Values estimated by a neural network for real and hypothetical materials (not calculations):

1. Cu20Ni2O13 (space group C2, #5): ML-HSE06 predicted energy band gap 1.82 eV